compound	symmetry	theory	predicted bandgap energy [eV]
Rh4SrSb	P-1	ML-r2SCAN	0.0